ML-r2SCAN on a learned potential's paths predicts that silicon vacancy hopping in HfSi2 (P6/mmm, #191) (path: the easiest) has an Em of 0.33 eV.